Estimated by a model fitted to DFT

We ran ML-predicted r2SCAN+rVV10 on the tetragonal Nb3Si(100)/fcc copper(110) interface and found that its work of interfacial separation is 3.69 J m-2.